Estimates for ideal, clean interfaces

ML-estimated r2SCAN+rVV10 run on TiAl(101)/Mo2N(100) interface (remark: this method has passed no lab check, and failed one on pairs that react) finished: ideal work of separation (W_sep) = 3.75 J/m²
ML-estimated r2SCAN+rVV10 run on CuAlSe2(110) [I-42d]/CuInS2(110) [I-42d] finished: separation work = 1.3 J/m²
ML-estimated r2SCAN+rVV10 run on Au(100) [Fm-3m]/PrB6(111) [Pm-3m] finished: separation work = 1.84 J/m²
ML-estimated r2SCAN+rVV10 run on Th(110) [Fm-3m]/ZnO(10-10) [P6_3mc] (remark: this method failed a lab check: work of separation) finished: separation work = 2.23 J/m²
ML-estimated r2SCAN+rVV10 run on PrHg(111) [Pm-3m]/TiSb2(112) [I4/mcm] finished: separation work = 2.4 J/m²
ML-estimated r2SCAN+rVV10 run on NiSi(001) [Pnma]/LaPb3(110) [Pm-3m] finished: separation work = 2.11 J/m²
ML-estimated r2SCAN+rVV10 run on SrMg(110) [Pm-3m]/BaZrO3(110) [Pm-3m] (remark: this method failed a lab check: work of separation) finished: separation work = 1.57 J/m²
ML-estimated r2SCAN+rVV10 run on Gd2BiO2(101) [I4/mmm]/TmMg(100) [Pm-3m] finished: separation work = 2.42 J/m²
ML-estimated r2SCAN+rVV10 run on TaB2(0001) [P6/mmm]/MgCu2(111) [Fd-3m] finished: separation work = 4.2 J/m²
ML-estimated r2SCAN+rVV10 run on K3OI(100) [Pm-3m]/Si3Ge(112) [P-4m2] [diamond structure (110)] finished: separation work = 1.76 J/m²
ML-estimated r2SCAN+rVV10 run on P63/mmc Mg(0001) on P-3m1 Tm2O2S(0001) (remark: this method failed a lab check: work of separation) finished: separation work = 1.31 J/m²
ML-estimated r2SCAN+rVV10 run on W(110) [Im-3m]/Nb2GaC(10-10) [P6_3/mmc] finished: separation work = 2.91 J/m²
ML-estimated r2SCAN+rVV10 run on I4/mcm CuAl2(211) on R-3m PdCoO2(0001) finished: separation work = 5.23 J/m²
ML-estimated r2SCAN+rVV10 run on Nb3Te4(10-10) [P6_3/m]/CaTiO3(010) [Pnma] (remark: this method failed a lab check: work of separation) finished: separation work = 0.99 J/m²
ML-estimated r2SCAN+rVV10 run on Ti2O3(01-12) [R-3c]/TaSe3(001) [P2_1/m] finished: separation work = 1.3 J/m²
ML-estimated r2SCAN+rVV10 run on PaIr3(111) [Pm-3m]/NdB6(111) [Pm-3m] finished: separation work = 3.94 J/m²